Al1 Er1 Pd1 (No. 62), (100) slab by ML-r2SCAN => WF 2.90 eV
Fe2 Ir2 Mg1 (No. 12), (311̄) slab by ML-r2SCAN => WF 4.56 eV
Ge3 Ir3 Sn4 (No. 229), (211) slab by ML-r2SCAN => WF 4.43 eV
Cu1 In1 (No. 129), (001) slab by ML-r2SCAN => WF 4.11 eV
Si4 Ta5 (No. 92), (100) slab by ML-PBEsol => WF 4.46 eV
Hf3Rh4Al (P4/mmm), (102) surface by ML-r2SCAN+rVV10 => WF 4.13 eV
Ge (No. 141), (103) slab by ML-r2SCAN => WF 4.62 eV
Y2Mn3Mg (R-3m), (10-14) surface by ML-r2SCAN => WF 3.29 eV
Mo3Ir (Pm-3n), (111) surface by ML-r2SCAN => WF 4.24 eV
Cu1 Ga2 Zr2 (No. 12), (401̄) slab by ML-r2SCAN => WF 3.99 eV
Al4 Co1 Fe3 (No. 139), (001) slab by ML-r2SCAN => WF 4.12 eV
As3 Cu3 Ge3 Hf1 Zr2 (No. 160), (112̄0) slab by ML-r2SCAN+rVV10 => WF 4.36 eV
Fe1 Ho1 Si10 Y6 (No. 129), (001) slab by ML-r2SCAN => WF 3.51 eV
Y2GaSi (P63/mmc), (11-22) surface by ML-r2SCAN => WF 3.45 eV
Al5 C3 Ca3 Si1 (No. 157), (0001) slab by ML-r2SCAN => WF 3.17 eV
Ge1 Ti2 W3 (No. 212), (100) slab by ML-r2SCAN => WF 3.98 eV
B1 Pd1 Zr1 (No. 62), (010) slab by ML-r2SCAN => WF 4.21 eV
B2 Ru1 Ti2 (No. 58), (210) slab by ML-r2SCAN => WF 4.45 eV
F5 O1 Ta2 (No. 139), (110) slab by ML-r2SCAN => WF 4.20 eV
N1 Zr3 (No. 182), (0001) slab by ML-r2SCAN => WF 4.27 eV
Fe2 Ge2 Th1 (No. 139), (105) slab by ML-r2SCAN => WF 3.68 eV
Ba7 Mn4 Pt3 Si4 Sr3 (No. 99), (101) slab by ML-r2SCAN => WF 2.43 eV
Mg8 Pd4 Sc1 (No. 194), (101̄2) slab by ML-r2SCAN => WF 3.62 eV
Mg1 Mn4 Nb1 (No. 216), (110) slab by ML-r2SCAN => WF 3.99 eV